Estimates for ideal, clean interfaces

## IrO2 (100)/HfB2 (0001)
ML-predicted r2SCAN+rVV10 results
work of separation: 6.13 J/m²